Output of a DFT surrogate for known or invented materials (not simulated directly).

We ran ML-r2SCAN+rVV10 on orthorhombic CsYHgSe₃ (#63) and found that its hole eff. mass (c direction) is 1.33 m_0. We ran ML-r2SCAN on Mg2AlTaO6 (P4mm) and found that its hole eff. mass (c direction) is 3.4 m_0. When rhombohedral TlGe₄IClF₇ (#160) is calculated with ML-r2SCAN+rVV10, the hole eff. mass (c direction) is 4.2 m_0. When Cs2Li2Zn2S3O (P-1) is calculated with ML-r2SCAN+rVV10, the hole eff. mass (c direction) is 3.3 m_0. We ran ML-r2SCAN on monoclinic SrCa₂(TeO₃)₃ (#4) and found that its hole eff. mass (c direction) is 4.6 m_0. When orthorhombic CaLa₂Cu₂SnTe₆ (#49) is calculated with ML-r2SCAN+rVV10, the hole eff. mass (c direction) is 1.08 m_0. We ran ML-r2SCAN on orthorhombic K₃Y₂PuInO₈ (#26) and found that its hole eff. mass (c direction) is 17.1 m_0. We ran ML-r2SCAN on orthorhombic YCu₂O₂(AsO₄) (#62) and found that its hole eff. mass (c direction) is 6.4 m_0. We ran ML-r2SCAN on Nd2VO4(PO4) (I-4m2) and found that its hole eff. mass (c direction) is 6.4 m_0. When orthorhombic Sm₂OSeCl₄ (#63) is calculated with ML-r2SCAN+rVV10, the hole eff. mass (c direction) is 1.21 m_0. When rhombohedral NaK₂Au₃Bi₂ (#166) is calculated with ML-r2SCAN+rVV10, the hole eff. mass (c direction) is 0.272 m_0. We ran ML-r2SCAN on tetragonal NaLiBaGeS₄ (#82) and found that its hole eff. mass (c direction) is 1.38 m_0.